Learned estimates of DFT results for real and hypothetical materials (not calculations):

[ML-DFT-r2SCAN] Rb2Al9Ga3Pt2 [P4/mmm]: plasma energy = 3.72 eV
[ML-r²SCAN+rVV10] SnGa2Pd2Co4Sc3 (0001) surface [P3, trigonal]: E_surf = 1.88 J/m²
[ML-DFT-r2SCAN] Cr2Si2O7 [C2/m, monoclinic]: low-frequency dielectric constant = 8.4
[ML-r²SCAN+rVV10] monolayer SnS in contact with HfSiS: work of adhesion W_adh for rigid separation = 0.35 J/m²
[ML-DFT-r2SCAN] scandium titanium nitride (ScTi4N5) [C2/m, monoclinic], (010) surface plane: H adsorption energy (r2SCAN) = 0.02 eV
[an ML model of the study of adsorption in HSE06+D4 (starting from r²SCAN+rVV10's structures)] cobalt platinum oxide (CoPt3O4) [C2, monoclinic], (010) surface plane: CO adsorption energy (HSE06+D4) = -2.23 eV
[an ML model of a learned potential] Ge–Sb–Te glass (42 at.% Ge, 4 at.% Sb and 54 at.% Te): mass density ρm = 5.54 g/cm³
[ML-DFT-HSE06] RbKTeH4O6 [C2/c, monoclinic]: estimated VBM–CBM gap = 4.99 eV
[ML-DFT-r2SCAN] Zn2MgCaO2Te2 [P3m1, trigonal] (remark: without LO-TO splitting): top zone-centre optical mode = 585 cm-1
[ML-DFT-r2SCAN] Ti3Sn on a-Al2O3 (remark: a learned potential made the glass; this method failed a lab check): gate electrode EWF = 3.86 eV
[ML-DFT-HSE06] Sr4Zn3B2Pd3O6F20 [P-1]: estimated VBM–CBM gap = 3.07 eV
[ML-r²SCAN+rVV10] C9H6O7Sr [P-1, triclinic]: estimated VBM–CBM gap = 3.40 eV